LaCu3Co4O12 (Cm), at 300 K | ML-r2SCAN+U | phonon frequency below which 90% of the heat is carried: 211 cm-1
langbeinite-type Cs2Mg2Mo3O12, at 300 kelvin | ML-DFT-r2SCAN | phonon frequency below which 90% of the heat is carried: 167 cm-1
scandium pyrosilicate (Sc2Si2O7) (I-4), at 300 kelvin | ML-DFT-r2SCAN | phonon frequency below which 90% of the heat is carried: 303 cm-1
diantimony trioxide (Sb2O3) (Cmcm), at 300 kelvin | ML-DFT-r2SCAN | phonon frequency below which 90% of the heat is carried: 362 cm-1
lithium magnesium orthophosphate (LiMgPO4) (Cmcm), at 300 kelvin | ML-r2SCAN+U | phonon frequency below which 90% of the heat is carried: 260 cm-1
ordered Si1.5Sn0.5AgS4 (R3), at 300 kelvin | ML-r2SCAN+rVV10 | phonon frequency below which 90% of the heat is carried: 108 cm-1
AcS2 (P2_1/c), at 300 kelvin | ML-r2SCAN+rVV10 | phonon frequency below which 90% of the heat is carried: 107 cm-1
lutetium(III) fluoride (LuF3) (P6_3/m), at 300 kelvin | ML-DFT-r2SCAN | phonon frequency below which 90% of the heat is carried: 162 cm-1
CoGeSe3 (R-3), at 300 kelvin | ML-r2SCAN+rVV10 | phonon frequency below which 90% of the heat is carried: 96 cm-1
KNaMg3H8 (P4/nmm), at 300 kelvin | ML-DFT-r2SCAN | phonon frequency below which 90% of the heat is carried: 220 cm-1
BaAsSe (P2_1/m), at 300 kelvin | ML-r2SCAN+rVV10 | phonon frequency below which 90% of the heat is carried: 94 cm-1
Y4Se3SCl3F (Pnma), at 300 K | ML-r2SCAN+rVV10 | phonon frequency below which 90% of the heat is carried: 164 cm-1
Nb4Ga2Co3C6 (I41/a), at 300 K | ML-DFT-r2SCAN | phonon frequency below which 90% of the heat is carried: 213 cm-1
La3ONSe2 (C2/m), at 300 K | ML-DFT-r2SCAN | phonon frequency below which 90% of the heat is carried: 142 cm-1
Ca3Sc2(SO3)6 (R-3c), at 300 kelvin | ML-DFT-r2SCAN | phonon frequency below which 90% of the heat is carried: 154 cm-1
GdBi2Te4Cl (P4/mmm), at 300 kelvin | ML-DFT-r2SCAN | phonon frequency below which 90% of the heat is carried: 100 cm-1